# Surrogate-model predictions (not calculations)

## Nb2MnFe3 (P63/mmc)
ML-DFT (r2SCAN) results
mean linear thermal expansion at 300 K: 8.2 ppm/K

## orthorhombic NaAgNpS₃ (sodium silver neptunium sulfide) (Cmcm), neutral V(Ag) center, Ag-rich chemical potentials
ML-r2SCAN+rVV10 results
formation energy: 1.02 eV

## crystalline Hf₃SiN₄–a-ZrO₂ interface
ML-DFT (r2SCAN) results
remark: a learned potential made the glass
unrelaxed work of separation: 2.07 J/m²

## amorphous Sb33Se67
an ML model of a learned potential results
density: 5.17 g/cm³

## tetragonal PrBi₂O₄Cl (P4/mmm)
ML-DFT (r2SCAN) results
static dielectric constant: 30.6

## PtIn₂ on a β-Ga₂O₃(100) substrate
ML-r2SCAN with HSE06 band edges results
remark: this method failed a lab check
electron barrier: 0.48 eV

## monoclinic silver indium molybdate (AgInMo₂O₈) (P2/c), C(O) center
ML-r2SCAN with HSE06 band edges results
remark: further charges may be stable
transition level above valence band (0/-1): 1.60 eV

## MnCo3Ga8 (P4/mmm), (103) surface
ML-DFT (r2SCAN) results
work function: 4.48 eV

## orthorhombic Ba₂Y₂S₅ (barium yttrium sulfide) (Pbam), Zr(Y) center
ML-r2SCAN+rVV10 with HSE06 band edges results
remark: further charges may be stable
transition level above valence band (0/-1): 2.72 eV

## orthorhombic Cd₉Te₃Se₄S₂ (Cmce)
ML-r2SCAN+rVV10 results
formation energy: -0.59 eV per atom

## Na3Sn4S8 (C2/m)
ML-hybrid DFT (HSE06) results
estimated band gap: 0.00 eV

## Ba₀.₅Sr₀.₅Zr₀.₇₅Hf₀.₂₅O₃/AgTaO₃ on Ba₀.₅Sr₀.₅Zr₀.₇₅Hf₀.₂₅O₃(001)
an ML model of a dielectric-dependent hybrid with spin–orbit coupling results
remark: this method failed a lab check
electron barrier from the first layer into the second: -1.51 eV